Estimates, from a fitted model

# ML-estimated phonon thermal conductivity [W/(m K)]; ML-estimated volume per atom V₀ [Å³]; ML-estimated Young modulus [gigapascals]; ML-estimated Debye temperature [K]; ML-estimated formation enthalpy [eV/atom]
Re0.42W0.58B2 is 49.1, 9.04, 578, 654, -0.41
P3̄m1 CaCd₁.₈Zn₀.₂Sb₂ is 1.02, 28.0, 51, 209, -0.51
RuPdIn₀.₇₅Sb₅.₂₅ is 1.39, 23.3, 108, 232, -0.26
V₀.₈Ni₀.₈Co₀.₂Sb is 3.43, 16.64, 142, 321, -0.28
EuFeSb is 2.92, 24.1, 74, 219, -0.66
Rb₃AlP₂ is 0.86, 33.0, 23.1, 181, -0.64
YMg2Bi2 is 4.10, 29.1, 68, 228, -0.60
CeVP₃ is 5.8, 17.73, 156, 381, -1.05
P6₃/mmc EuOSb is 2.11, 22.8, 68, 221, -2.17
TmSi2Ru2 is 10.9, 16.10, 202, 355, -0.88
Cu₀.₀₁Bi₂S₂.₈₈Se₀.₁₂ is 0.81, 25.3, 47.4, 189, -0.31
Al₂Zn₅Sb₆ is 3.14, 25.5, 79, 256, -0.14
TiTeS is 3.72, 23.0, 53, 234, -1.13
Sn₀.₄₀₄Ge₀.₆₀₆Te is 1.17, 29.2, 38.6, 180, -0.26
Al₈CdH₈O₄ is 6.5, 12.30, 70, 465, -1.01
AgEuSeO is 1.35, 18.81, 78, 218, -1.87
HfGe₂Os is 4.82, 16.30, 207, 295, -0.53
I4/mmm LaFe₁.₈Ni₀.₂Si₂ is 6.4, 16.64, 178, 422, -0.59
Sn₃Bi₉As₃WSe₂₃ is 0.55, 26.7, 47.7, 177, -0.32
RuGe₀.₈Sb₂S₀.₂ is 1.96, 21.1, 137, 284, -0.26
Sc0.9Mg0.1AuSn is 5.6, 22.0, 117, 292, -0.78
CaSnP₂ is 4.71, 25.7, 52, 274, -0.64
CaFe₁.₈₆As₁.₉₆Sb₀.₀₄ is 3.76, 17.38, 69, 248, -0.60
EuBe₂P₂ is 10.9, 17.01, 137, 441, -0.91
Sr5Ga2Bi6 is 0.72, 33.9, 49.1, 162, -0.78
Ca0.94Ba0.06Cd2Sb2 is 1.08, 28.6, 52, 207, -0.52
Im3̄ Ba₀.₉₄Co₃.₈Ni₀.₂Sb₁₂.₀₈ is 2.41, 23.2, 130, 282, -0.24
NaNiSb is 2.40, 21.5, 51, 234, -0.32
PtTeSb₂ is 2.41, 25.5, 88, 209, -0.40
SnBi₃SbS₇ is 0.80, 24.8, 48.6, 203, -0.36
RbPrTe2 is 1.59, 39.1, 40.7, 170, -1.61
Ba₃InSb₃ is 0.74, 38.3, 44.7, 173, -1.02